compound & symmetry & theory & result \\
\hline
orthorhombic BaSrSb₂O₇ & Immm & ML-r2SCAN & F_vib(200 K) 49.4 meV per atom \\
trigonal Nb₃SIBr₆ & P3m1 & ML-r2SCAN with spin–orbit coupling & electronic band gap at the r2SCAN+SOC level 0.92 eV \\
La2ScRh3 & P4/mmm & ML-r2SCAN & ε2^inter(0.5 eV) 64 \\
Sc3Ga & I4/mmm & ML-r2SCAN & plasma frequency along the direction where it is lowest 2.40 eV \\